# ML estimates (not first-principles results)

We ran ML-r2SCAN on orthorhombic MoMn2B4 (molybdenum manganese boride) (Immm, No. 71) and found that its plasma frequency is 4.67 eV.